Machine-learning estimates for known or invented materials

crystal & space group & method & result \\
\hline
LiNpS$_2$ & R$\bar{3}$m & ML-r2SCAN+rVV10 & G-modulus 33.2 GPa \\
FrCs$_2$Gd$_3$Be$_3$Te$_9$ & P$\bar{4}$3m & ML-r²SCAN & static dielectric constant κ 12.0 \\
ZnSnN$_2$ & Pmc2$_1$ & ML-r2SCAN+U+rVV10 and HSE06 & static dielectric constant κ 11.3 \\
Ca$_8$Mn$_8$SbAs$_7$H$_8$ & R$\bar{3}$m & ML-HSE & predicted bandgap 1.20 eV \\